Neural-network predictions for materials that may not exist (not simulated directly):

Formula  Method  Unrelaxed work of separation W_sep [J/m2]
Zn(0001) contact to monolayer Bi2Te3  ML-r2SCAN+rVV10  0.45
Rh(110) contact to monolayer GeS  ML-r2SCAN+rVV10  4.39